# A fitted model's guesses

* Rh$_3$Ga$_2$Ag (P4/mmm): ML-r2SCAN meta-GGA longitudinal wave velocity 5.16 km s⁻¹
* CaYAs (C2/m): ML-r2SCAN meta-GGA longitudinal wave velocity 4.74 km s⁻¹
* V5WPt4 (P4/mmm): ML-r2SCAN meta-GGA longitudinal wave velocity 5.09 km s⁻¹
* OsSnF$_6$ (P$\bar{1}$): ML-r2SCAN+U longitudinal wave velocity 2.49 km s⁻¹
* Ir$_3$MgN (Pm$\bar{3}$m): ML-r2SCAN meta-GGA longitudinal wave velocity 5.30 km s⁻¹
* Ba$_5$O$_2$C (C2/c): ML-r2SCAN meta-GGA longitudinal wave velocity 2.59 km s⁻¹
* C$_{10}$H$_{11}$N$_3$O$_3$ (Cc): ML-r2SCAN+rVV10 longitudinal wave velocity 3.99 km s⁻¹
* RbCo(SeO$_4$)$_2$ (P$\bar{3}$): ML-r2SCAN+U longitudinal wave velocity 3.89 km s⁻¹
* La$_6$FeIr$_2$Pd (R3): ML-r2SCAN meta-GGA longitudinal wave velocity 2.91 km s⁻¹
* MnPt2Sn2 (P4/nmm): ML-r2SCAN meta-GGA longitudinal wave velocity 3.73 km s⁻¹
* C3H4Cl2CuN2Te (P21/c): ML-r2SCAN+rVV10 longitudinal wave velocity 3.20 km s⁻¹
* Nb3WAl4 (P4/mmm): ML-r2SCAN meta-GGA longitudinal wave velocity 5.92 km s⁻¹
* Sr2Y3Ti9Ge5 (P-6m2): ML-r2SCAN meta-GGA longitudinal wave velocity 5.13 km s⁻¹
* Y$_4$NiCu$_3$ (Pmm2): ML-r2SCAN meta-GGA longitudinal wave velocity 4.10 km s⁻¹
* OOs6As4 (C2/m): ML-r2SCAN meta-GGA longitudinal wave velocity 4.76 km s⁻¹
* Y$_5$Cu$_6$BSb$_3$ (P$\bar{6}$2m): ML-r2SCAN meta-GGA longitudinal wave velocity 4.80 km s⁻¹
* Ce$_3$Ni$_2$Sn$_7$ (Cmmm): ML-r2SCAN meta-GGA longitudinal wave velocity 3.98 km s⁻¹
* TaCo$_2$Pd (P4/mmm): ML-r2SCAN meta-GGA longitudinal wave velocity 5.58 km s⁻¹
* Ca(OH)2 (Pnma): ML-r2SCAN meta-GGA longitudinal wave velocity 5.99 km s⁻¹
* RuPd$_2$Fe (I4/mmm): ML-r2SCAN meta-GGA longitudinal wave velocity 5.34 km s⁻¹
* Zr$_4$RuRh (I422): ML-r2SCAN meta-GGA longitudinal wave velocity 4.73 km s⁻¹
* K2CeTiAg2Te6 (P-1): ML-r2SCAN+rVV10 longitudinal wave velocity 2.70 km s⁻¹
* LiHf$_2$Zr$_3$Pt (R3): ML-r2SCAN meta-GGA longitudinal wave velocity 4.10 km s⁻¹
* Sr$_8$CaMgAg$_5$Ir$_5$ (P1): ML-r2SCAN meta-GGA longitudinal wave velocity 3.20 km s⁻¹